* orthorhombic MgNd2 [#63]: ML-r2SCAN meta-GGA resistivity times mean free path along best axis 16.4 ×10⁻¹⁶ Ω m²
* monoclinic TlY2RbTe2S2 [#11]: ML-r2SCAN+rVV10 shifted to the HSE06 gap onset of direct absorption at 10 per μm 2.97 eV